Calculated results with some random noise added

According to approximate hybrid DFT (HSE06), C on O's site next to a vacancy of O in α-Al2O3 in R-3c (remark: the host may rearrange around C_O–v_O(-2)) has a transition level above valence band (-1/-2) of 4.93 eV.